Learned estimates of DFT results for known or invented materials

When NiWO4 (space group P-1, triclinic) (at 300 K) is calculated with ML-r2SCAN+U, the isotopically pure κph is 6.7 W m⁻¹ K⁻¹.